Estimates, from a fitted model

# ML-estimated thermal expansion coefficient α [10⁻⁶/K]
hexagonal YGeFO3 [P-62c, no. 190], 6.7
Li0.05Na0.95, 62
C0.96B0.04, 3.5
Li3B5SO8, 16
hexagonal W0.4Mo0.6B2 [P6_3/mmc, no. 194], 5.0
FePSb, 10
CeP2Si0.95Ge1.05, 10
tetragonal Na6WN4 [P4_2/nmc, no. 137], 24
Hf3ZrO8, 6.7
Ba2MgH6, 16
tetragonal RbBeP [P4/nmm, no. 129], 19
Sn(MoO4)2, 9
rubidium phosphide, 40
Pr3CN, 9
Mg2.99Y0.01Sb1.06Bi0.94, 21
SnH6Br4O3, 31
Be3Al2Ge6O18, 0.8
Ti2TlN, 10
TiNbAlN, 8
Mn3V2Si3Ni6O20, 7.8
Ni2FeH6, 17
Ce25Sc49P33, 11
NaSi2AuO6, 15
MnCd2O4, 10
Ti3Si0.54Ge0.46C2, 9
lithium chlorate, 44
K2SeS4, 33
Pr4GeO4 [P63mc], 10
OsSi0.1As0.9, 8
Hf3GaInN, 9
Ti2AlC0.95N0.05, 8
SrH2Cl2O7, 35